# ML estimates for possibly hypothetical materials

a-TiSiHfOxNy (Ti:Si:Hf = 45:31:24, O:N = 67:33) by ML-r²SCAN with HSE06's shift (remark: a learned potential made the glass; this method failed a lab check) => predicted Tauc band gap 3.4 eV
a-AlLaSiOxNy (Al:La:Si = 50:25:25, O:N = 75:25) by ML-r²SCAN with HSE06's shift (remark: a learned potential made the glass; this method failed a lab check) => predicted Tauc band gap 4.8 eV
amorphous Ta60Zr21Ti19 oxide by ML-r²SCAN with HSE06's shift (remark: a learned potential made the glass; this method failed a lab check) => predicted Tauc band gap 4.4 eV
a-Zn0.44In0.26Sn0.16Nb0.14O1.5 by ML-r²SCAN with HSE06's shift (remark: a learned potential made the glass; this method failed a lab check) => predicted Tauc band gap 2.9 eV
a-Ta0.83Sr0.1Mg0.07O2.245 by ML-r²SCAN with HSE06's shift (remark: a learned potential made the glass; this method failed a lab check) => predicted Tauc band gap 4.7 eV
a-Ga0.4Mg0.4Zr0.2O1.4 by ML-r²SCAN with HSE06's shift (remark: a learned potential made the glass; this method failed a lab check) => predicted Tauc band gap 4.5 eV
amorphous Fe68La32 oxide by ML-r²SCAN with HSE06's shift (remark: a learned potential made the glass; this method failed a lab check) => predicted Tauc band gap 4.1 eV
a-Si0.37Zr0.37P0.26O2.13 by ML-r²SCAN with HSE06's shift (remark: a learned potential made the glass; this method failed a lab check) => predicted Tauc band gap 5.8 eV
amorphous Zr46Ba20La20Lu14 oxide by ML-r²SCAN with HSE06's shift (remark: a learned potential made the glass; this method failed a lab check) => predicted Tauc band gap 5.2 eV
a-Zr0.76Ti0.15La0.09O1.955 by ML-r²SCAN with HSE06's shift (remark: a learned potential made the glass; this method failed a lab check) => predicted Tauc band gap 4.5 eV
a-Hf0.62Ta0.21La0.1Zr0.07O2.055 by ML-r²SCAN with HSE06's shift (remark: a learned potential made the glass; this method failed a lab check) => predicted Tauc band gap 5.0 eV
amorphous Fe39Al25Zr19Y17 oxide by ML-r²SCAN with HSE06's shift (remark: a learned potential made the glass; this method failed a lab check) => predicted Tauc band gap 4.4 eV
a-Al0.97Ta0.03O1.53 by ML-r²SCAN with HSE06's shift (remark: a learned potential made the glass; this method failed a lab check) => predicted Tauc band gap 5.6 eV
a-Si0.74B0.13Al0.13O1.87 by ML-r²SCAN with HSE06's shift (remark: a learned potential made the glass; this method failed a lab check) => predicted Tauc band gap 7.5 eV
a-Bi0.07Te0.93 by ML-r²SCAN with HSE06's shift (remark: a learned potential made the glass; this method failed a lab check) => predicted Tauc band gap 0.5 eV
a-Ge0.24As0.14Te0.18Se0.44 by ML-r²SCAN with HSE06's shift (remark: a learned potential made the glass; this method failed a lab check) => predicted Tauc band gap 1.1 eV
a-Sn0.68In0.27Zn0.05O1.82 by ML-r²SCAN with HSE06's shift (remark: a learned potential made the glass; this method failed a lab check) => predicted Tauc band gap 2.1 eV
a-Nb0.85Si0.15O2.425 by ML-r²SCAN with HSE06's shift (remark: a learned potential made the glass; this method failed a lab check) => predicted Tauc band gap 4.2 eV
a-Ga0.22Te0.5S0.28 by ML-r²SCAN with HSE06's shift (remark: a learned potential made the glass; this method failed a lab check) => predicted Tauc band gap 0.7 eV
a-Zn0.57Zr0.17Sr0.16W0.1O1.37 by ML-r²SCAN with HSE06's shift (remark: a learned potential made the glass; this method failed a lab check) => predicted Tauc band gap 3.9 eV
a-Al0.88Si0.12O1.56 by ML-r²SCAN with HSE06's shift (remark: a learned potential made the glass; this method failed a lab check) => predicted Tauc band gap 5.7 eV
a-Mg0.49Ta0.37Al0.07Zr0.07O1.66 by ML-r²SCAN with HSE06's shift (remark: a learned potential made the glass; this method failed a lab check) => predicted Tauc band gap 5.0 eV
amorphous Zr62Fe38 oxide by ML-r²SCAN with HSE06's shift (remark: a learned potential made the glass; this method failed a lab check) => predicted Tauc band gap 4.3 eV
amorphous Ga27In21Se52 by ML-r²SCAN with HSE06's shift (remark: a learned potential made the glass; this method failed a lab check) => predicted Tauc band gap 1.2 eV
amorphous Si72Al22Ir6 oxide by ML-r²SCAN with HSE06's shift (remark: a learned potential made the glass; this method failed a lab check) => predicted Tauc band gap 5.7 eV
a-Ga0.33Ge0.41Sb0.26 by ML-r²SCAN with HSE06's shift (remark: a learned potential made the glass; this method failed a lab check) => predicted Tauc band gap 0.4 eV
amorphous Sb17Ge8S50Te25 by ML-r²SCAN with HSE06's shift (remark: a learned potential made the glass; this method failed a lab check) => predicted Tauc band gap 1.1 eV
a-Ta0.75Si0.13Zn0.12O2.255 by ML-r²SCAN with HSE06's shift (remark: a learned potential made the glass; this method failed a lab check) => predicted Tauc band gap 4.8 eV
a-HfScSrOxNy (Hf:Sc:Sr = 72:14:14, O:N = 58:42) by ML-r²SCAN with HSE06's shift (remark: a learned potential made the glass; this method failed a lab check) => predicted Tauc band gap 3.4 eV
a-Te0.58Zr0.24Bi0.1Hf0.08O1.95 by ML-r²SCAN with HSE06's shift (remark: a learned potential made the glass; this method failed a lab check) => predicted Tauc band gap 3.7 eV
a-Al0.67Zr0.25La0.08O1.625 by ML-r²SCAN with HSE06's shift (remark: a learned potential made the glass; this method failed a lab check) => predicted Tauc band gap 5.6 eV
amorphous Ge37Te52S11 by ML-r²SCAN with HSE06's shift (remark: a learned potential made the glass; this method failed a lab check) => predicted Tauc band gap 0.5 eV